Surrogate-model predictions

Pt(111) on ZrC(001) (rock salt structure); ML-r2SCAN+rVV10 (remark: this method has passed no lab check, and failed one on pairs that react); interface separation energy 3.39 J/m²
Pnma Ni3B(001) on Fm-3m La(100); ML-r2SCAN+rVV10; work of separation per unit area 3.75 J/m²